crystal  symmetry  method  γ_surf [J m⁻²]
As2Te2S(11-23) surface  R-3m, no. 166  ML-DFT-r2SCAN  0.15